PtTcO4 (space group I4_1md, tetragonal) | ML-HSE06 | predicted band gap: 1.33 eV
FrInH2 (space group Cmcm, orthorhombic) | ML-HSE06 | predicted band gap: 1.19 eV
ScSiIrO6 (space group P2/c) | ML-HSE06 | predicted band gap: 1.35 eV
CuH10P4O16 (space group P-62c, hexagonal) | ML-HSE06 | predicted band gap: 4.39 eV
LiSm6Te12W3O41 (space group R3m, rhombohedral) | ML-HSE06 (remark: 4f levels left out) | predicted band gap: 1.25 eV
Mn6O8Se (space group R-3, rhombohedral) | ML-HSE06 | predicted band gap: 1.83 eV
Sb16Te3 (space group R-3m, rhombohedral) | ML-HSE06 | predicted band gap: 0.00 eV
Ni2Fe4Ge2C (space group Fmmm, orthorhombic) | ML-HSE06 | predicted band gap: 0.00 eV
RbHTeOF4 (space group C2/c) | ML-HSE06 | predicted band gap: 6.69 eV
U2Nb3CuSi2O16 (space group P2_1/c, monoclinic) | ML-HSE06 | predicted band gap: 1.70 eV
GaSbTe7S11 (space group P31c, trigonal) | ML-HSE06 | predicted band gap: 1.04 eV
HfZr15O32 (space group I-42m, tetragonal) | ML-HSE06 | predicted band gap: 5.53 eV
Mg3HgTe8 (space group R-3, rhombohedral) | ML-DD-r2SCANH with spin-orbit coupling | predicted band gap: 1.18 eV
P2H (space group C2/m, monoclinic) | ML-DD-r2SCANH | predicted band gap: 2.60 eV
CaH2P2O7 (calcium dihydrogen pyrophosphate) (space group C2/c, monoclinic) | ML-DD-r2SCANH with spin-orbit coupling | predicted band gap: 10.49 eV
Li2NiO2 (space group Cmc2_1, orthorhombic) | ML-evGW0 | predicted band gap: 3.96 eV
SrGa2Se2S2 (space group Cccm) | ML-HSE06 | predicted band gap: 3.27 eV
H5C6O2F6 (space group P-1) | ML-HSE06 | predicted band gap: 4.79 eV
Ba4InI3 (space group Pm-3m, cubic) | ML-HSE06 | predicted band gap: 0.00 eV
HfOF2 (hafnyl fluoride) (space group Pnna, orthorhombic) | ML-HSE06 | predicted band gap: 6.96 eV
AcBeGeH (space group P3m1, trigonal) | ML-HSE06 | predicted band gap: 0.90 eV
Ga2S3 (digallium trisulfide) (space group C2/m, monoclinic) | ML-GW (G0W0 from HSE06) | predicted band gap: 3.05 eV
EuCaU2O8 (space group P-1, triclinic) | ML-HSE06 | predicted band gap: 0.09 eV
Ra2Y2Co8O13 (space group Cmme) | ML-HSE06 | predicted band gap: 2.80 eV